Within ML-r²SCAN+U, MoIn3O6 (space group No. 148) is found to have a Poisson ratio of 0.342.